K2GdScS4 [P2/m, monoclinic] by ML-r2SCAN+rVV10 -> electron effective mass m* 0.76 m_0